# A fitted model's guesses for real and hypothetical materials

V₄Co₃P₄Rh (space group P31m) by ML-r2SCAN meta-GGA → size of the spin polarisation at Fermi level 4.4 %